A fitted model's guesses.

When MnNiF₄ in #2 is calculated with ML-DFT-HSE06, the estimated band gap is 4.8 eV.